None of the values below was calculated or measured; each is a machine-learned estimate of what the named method would yield. Some random noise has been added.

The ML-predicted HSE06 result for the pair dissociation energy (energy needed to split the neutral pair into isolated neutral defects) of the nearest-neighbour pair of one Ag atom in an interstitial position and an extra Pd atom between lattice sites in silicon is 1.2 eV.
Modelling the first-neighbour pair formed by As at a site normally held by Si and Br at a site normally held by Si in SiGe, ordered as zinc blende (the real alloy is random) with ML-predicted HSE06, one finds that the pair binding strength (energy by which the neutral pair lies below its separate neutral constituents) is 0.6 eV.
Question: For the nearest-neighbour configuration of one Be atom in place of a host Ge atom and B substituting for Ge in Ge (Fd-3m), what is the pair stabilization energy (energy saved by combining two neutral defects into a neutral complex) in ML-predicted HSE06? Answer: about -0.2 eV.
We report the ML-predicted HSE06 neutral-pair binding energy for the O interstitial with substitutional Br on the Ge site as its nearest neighbour in SiGe, ordered as zinc blende (the real alloy is random) as about 2.24 eV.
The ML-predicted HSE06 prediction for the binding energy (drop in energy from two distant neutral defects to one neutral pair) of a complex of W substituting for Ge and a single Zr interstitial at nearest-neighbour separation in SiGe, ordered as zinc blende (the real alloy is random) is about 2.4 eV.
Estimated binding energy (energy released when two neutral defects form a neutral pair) for silicon containing a single Sb atom replacing Si and substitutional Fe as nearest neighbours (ML-predicted HSE06): 1.36 eV.
In ML-predicted HSE06, the pairing energy (isolated neutral defects minus neutral pair, positive if bound) associated with the nearest-neighbour configuration of the Fe interstitial and an interstitial N atom in silicon is 1.67 eV.
The ML-predicted HSE06 functional places the total binding energy (fully separated minus clustered, neutral charge states throughout) for a complex of one vacancy and one Te and three Bi on adjoining lattice sites in germanium at about 6.9 eV.
For the sequential binding energy (energy with which the preformed neutral cluster holds one further neutral interstitial) for interstitial Cu attached to a cluster of two Te substituted next to a vacancy in Ge, the ML-predicted HSE06 value is 2.28 eV.
For Pd on the Si sublattice and a single Hf atom replacing Ge in adjacent positions in the SiGe lattice, the neutral binding energy (referenced to the two isolated neutral defects, positive if pairing is favoured) expected from ML-predicted HSE06 is 1.6 eV.
For the 1NN complex of P on the Si sublattice with a single La atom replacing Ge in SiGe, the neutral-pair binding energy (positive when the pair is more stable than its separate neutral parts) at the ML-predicted HSE06 level of theory is about 2.3 eV.
